Estimates, from a fitted model

Columns: ML-estimated highest phonon frequency [cm-1]; ML-estimated modulus of compression [GPa]; ML-estimated Debye temperature [K]
MgCuS2 = 380 70 320
FeAs2O6 = 762 154 540
Ca2CuSO6 = 1237 77 430
CsAg2F3 = 314 33.7 160
Ta5TiSi6 = 483 202 450
neodymium digermanate = 843 133 430
hexagonal CrWAs (P-62m) = 324 186 330
LaAl3B4O12 = 1367 180 660
CoBN2 = 1250 245 740
AlCr(BO3)2 = 1257 199 870
BiPdO2 = 624 92 240
MgGaAs = 283 51 280
GdCu2SbO6 = 740 128 400
Sr3Te2O7 = 728 46.6 280
La0.2Ca0.8CdO3 = 713 109 370
K2Ni(WO4)2 = 965 55 300